| crystal | theory | remark | electron barrier from the first layer into the second [eV] |
|---|---|---|---|
| β-Ga0.75Al1.25O3/β-Ga0.5Al1.5O3 interface grown on β-Al0.5In0.25Ga1.25O3(010) | an ML model of a dielectric-dependent hybrid+SOC | this method failed a lab check | 0.17 |
| Bi0.5La0.5ScO3/K0.5Ag0.5Nb0.75Sb0.25O3 interface grown on K0.5Ag0.5TaO3(001) | an ML model of a dielectric-dependent hybrid+SOC | this method failed a lab check | -1.65 |
| SrHf0.5Zr0.5O3/Ca0.5Ba0.5SnO3 interface grown on SrTiO3(001) | an ML model of a dielectric-dependent hybrid+SOC | this method failed a lab check | -2.08 |
| β-Ga1.75In0.25O3/β-In0.5Al1.5O3 interface grown on β-Al0.75Ga1.25O3(010) | an ML model of a dielectric-dependent hybrid+SOC | this method failed a lab check | 1.07 |
| β-Al0.75In0.5Ga0.75O3/β-In0.5Al1.5O3 interface grown on β-In0.25Ga1.75O3(−201) | an ML model of a dielectric-dependent hybrid+SOC | this method failed a lab check | 0.76 |
| sodium niobate/silver tantalate interface grown on PrScO3(001) | an ML model of a dielectric-dependent hybrid+SOC | this method failed a lab check | 0.56 |
| LaAl0.5Lu0.5O3/KTaO3 on KTa0.75Nb0.25O3(001) | an ML model of a dielectric-dependent hybrid+SOC | this method failed a lab check | -3.04 |
| lanthanum scandate/SrSn0.75Hf0.25O3 interface grown on Ba0.5Sr0.5TiO3(001) | an ML model of a dielectric-dependent hybrid+SOC | this method failed a lab check | -1.37 |
| Sr0.5Pb0.5Ti0.75Ge0.25O3/KNbO3 on LaAlO3(001) | an ML model of a dielectric-dependent hybrid+SOC | this method failed a lab check | -0.82 |
| LaSc0.5Al0.5O3/Na0.5K0.5TaO3 interface grown on CaHfO3(001) | an ML model of a dielectric-dependent hybrid+SOC | this method failed a lab check | -2.54 |
| β-Al1.25In0.5Ga0.25O3/β-In0.25Al0.75GaO3 interface grown on β-Al1.25In0.5Ga0.25O3(−201) | an ML model of a dielectric-dependent hybrid+SOC | this method failed a lab check | -0.15 |
| PbTiO3/BaSnO3 on SrZrO3(001) | an ML model of a dielectric-dependent hybrid+SOC | this method failed a lab check | -0.62 |
| SrSn0.25Zr0.75O3/Ca0.5Ba0.5SnO3 interface grown on PrScO3(001) | an ML model of a dielectric-dependent hybrid+SOC | this method failed a lab check | -2.45 |
| La0.5Bi0.5Ga0.25Sc0.75O3/BaTi0.75Sn0.25O3 interface grown on Sr0.5Pb0.5HfO3(001) | an ML model of a dielectric-dependent hybrid+SOC | this method failed a lab check | -1.17 |
| La0.5Y0.5Al0.5In0.5O3/NaSbO3 on CaHfO3(001) | an ML model of a dielectric-dependent hybrid+SOC | this method failed a lab check | -3.77 |
| barium titanate/PbGe0.75Zr0.25O3 interface grown on SrTiO3(001) | an ML model of a dielectric-dependent hybrid+SOC | this method failed a lab check | 0.49 |
| lanthanum yttrium oxide/Pb0.5Sr0.5TiO3 interface grown on LaScO3(001) | an ML model of a dielectric-dependent hybrid+SOC | this method failed a lab check | -3.32 |
| KTa0.5Nb0.5O3/PbHf0.5Ti0.5O3 on SrHfO3(001) | an ML model of a dielectric-dependent hybrid+SOC | this method failed a lab check | 0.77 |
| BaZr0.5Sn0.5O3/La0.5Bi0.5Al0.25Lu0.75O3 on K0.5Ag0.5TaO3(001) | an ML model of a dielectric-dependent hybrid+SOC | this method failed a lab check | -1.30 |
| β-AlIn0.25Ga0.75O3/β-AlGaO3 on β-Ga2O3(−201) | an ML model of a dielectric-dependent hybrid+SOC | this method failed a lab check | 0.18 |
| calcium hafnate/BiSc0.75Al0.25O3 interface grown on KTaO3(001) | an ML model of a dielectric-dependent hybrid+SOC | this method failed a lab check | -1.97 |
| β-Al0.5In0.25Ga1.25O3/β-Al1.5In0.25Ga0.25O3 interface grown on β-Al1.5Ga0.5O3(001) | an ML model of a dielectric-dependent hybrid+SOC | this method failed a lab check | 0.75 |
| Sr0.5Ba0.5ZrO3/Pb0.5Ba0.5HfO3 interface grown on SrZrO3(001) | an ML model of a dielectric-dependent hybrid+SOC | this method failed a lab check | -0.47 |
| LaAl0.5Sc0.5O3/Sr0.5Pb0.5Zr0.5Hf0.5O3 on PrScO3(001) | an ML model of a dielectric-dependent hybrid+SOC | this method failed a lab check | -1.34 |